formula  space group  system  theory  formation energy [eV]
Li4SnSe5  I4/m  neutral Li vacancy, Li-rich  ML-r2SCAN+rVV10  3.0
ThSi2-type ErSi$_{2}$  -  neutral vacancy on the silicon sublattice, Si-rich conditions  ML-r2SCAN  -0.3
BaZn$_{4}$GeAs$_{2}$  P4/mmm, #123  neutral vacancy on the arsenic sublattice, As-rich conditions  ML-r2SCAN  2.2
Fe$_{4}$N  I4/mmm, #139  neutral vacancy on the iron sublattice, Fe-rich conditions  ML-r2SCAN  1.1
SrPd$_{3}$  Pm$\bar{3}$m, #221  neutral vacancy on the palladium sublattice, Pd-rich conditions  ML-PBEsol  0.4
TlSb$_{4}$F$_{13}$  I$\bar{4}$, #82  neutral vacancy on the thallium sublattice, Tl-rich conditions  ML-r2SCAN  3.3
SrAgSb  P6$_{3}$/mmc, #194  neutral vacancy on the silver sublattice, Ag-rich conditions  ML-r2SCAN+rVV10  0.0
La$_{2}$I$_{5}$  P2$_{1}$/m, #11  neutral vacancy on the lanthanum sublattice, La-rich conditions  ML-r2SCAN+rVV10  2.5
Sn3SiO8  R3m  neutral Si vacancy, Si-rich  ML-r2SCAN  13.0
ScFe$_{2}$BC  Cmcm, #63  neutral vacancy on the carbon sublattice, C-rich conditions  ML-r2SCAN  1.5
Rb$_{2}$AgF$_{6}$  I4/mmm, #139  neutral vacancy on the fluorine sublattice, F-rich conditions  ML-r2SCAN  1.2
Y$_{3}$B$_{2}$Ni$_{4}$  Immm, #71  neutral vacancy on the nickel sublattice, Ni-rich conditions  ML-r2SCAN  1.4
Al$_{15}$Zn$_{2}$Si$_{7}$AgTe$_{11}$  P1, #1  neutral vacancy on the tellurium sublattice, Te-rich conditions  ML-r2SCAN+rVV10  3.0
Tl4Nb4O13  R-3m  neutral O vacancy, O-rich  ML-r2SCAN  0.0
Be$_{2}$SnAs$_{6}$  C2/m, #12  neutral vacancy on the arsenic sublattice, As-rich conditions  ML-r2SCAN  1.7
Sc2Mn6Co2Pt  I4/mmm  neutral Co vacancy, Co-rich  ML-r2SCAN  1.7